Crystal  Symmetry  System  Functional  Remark  E_vac − E_VBM [eV]
Ga2Ge2S7(010) surface  Cmc21  from the bulk band edges  ML-r2SCAN  -  6.55
Cr3O6V(10-11) surface  R32  from the bulk band edges  ML-HSE06  -  5.83
BiCrMoO6(120) surface  Pna21  from the bulk band edges  ML-HSE06  -  6.99
C7HClKNO4(30-2) surface  P21/c  from the bulk band edges  ML-r2SCAN+U  -  5.89
In2O7P2Sr(0001) surface  R32  from the bulk band edges  ML-HSE06  -  5.51
LuO6Pd2(01-1) surface  P-1  from the bulk band edges  ML-HSE06  -  7.85
Rh2Se4Sr(010) surface  Pmmn  from the bulk band edges  ML-HSE06  -  3.13
LiHF2 (lithium bifluoride)  R-3m  (01-12) facet, from the bulk band edges  ML-r2SCAN  -  9.38
BDy3O9W(10-10) surface  P63  from the bulk band edges  ML-HSE06  4f levels left out  8.63
SnP2  Pna21  (110) surface, from the bulk band edges  ML-r2SCAN  -  5.18
As3Cd2PTi2(001) surface  C2  from the bulk band edges  ML-HSE06  -  4.96
SrO2  C2/c  (111) surface, from the bulk band edges  ML-r2SCAN+rVV10  -  4.18